Formula  Symmetry  System  Method  Remark  Trap level E_t − E_v (0/-) [eV]
AuAsO4  C2/c  Sn_As center  ML-r²SCAN with HSE06 band edges  further charges may be stable  1.58